Surrogate-model predictions

Q: What does ML-estimated DFT (r2SCAN) give for Va<sub>O</sub>-mediated I<sub>O</sub> diffusion in rock-salt magnesium oxide (triply positive)?
A: The migration barrier is 2.99 eV.

Task: estimate the ML-hybrid DFT (HSE06) result for Fe hopping between interstitial positions in rutile germanium dioxide (doubly positive).
Answer: migration barrier 0.84 eV